Surrogate-model predictions

Task: estimate the estimated r2SCAN+rVV10 result for C2/m Ga₂O₃ (100) with a P6/mmm TiB₂ (10-11) overlayer (remark: this method failed a lab check: work of separation).
Answer: work of interfacial separation 1.1 J/m2

Q: What does estimated r2SCAN+rVV10 give for R-3m Pt2Te3(0001) on Cmcm CaAg(010)?
A: The work of interfacial separation is 1.2 J/m2.

Task: estimate the estimated r2SCAN+rVV10 result for Fm-3m Au (110) with a Cmcm Nb₂B₃ (010) overlayer.
Answer: work of interfacial separation 3.5 J/m2

Q: What does estimated r2SCAN+rVV10 give for P-3m1 AgScSe₂ (10-10) with a Pm-3m Ni₃Ge (110) overlayer (remark: this method failed a lab check: work of separation)?
A: The work of interfacial separation is 2.3 J/m2.

Task: estimate the estimated r2SCAN+rVV10 result for Pmn2₁ Te₂SO₇ (010) with a Pm-3m MgPd (110) overlayer (remark: this method failed a lab check: work of separation).
Answer: work of interfacial separation 0.6 J/m2

Task: estimate the estimated r2SCAN+rVV10 result for R-3 CaSnO3(10-14) on Pnma YScO3(100).
Answer: work of interfacial separation 2.3 J/m2

Task: estimate the estimated r2SCAN+rVV10 result for Fddd TiGe2(111) on Fm-3m Pd(111).
Answer: work of interfacial separation 3.3 J/m2

Task: estimate the estimated r2SCAN+rVV10 result for R-3m Ti8C5(0001) on P-3m1 PtTe2(0001).
Answer: work of interfacial separation 2.6 J/m2